{"compound": "monolayer GaS on TiN(100)", "method": "ML-r2SCAN+rVV10 with HSE06 band edges", "remark": "this method failed a lab check", "n-type barrier height [eV]": 0.23}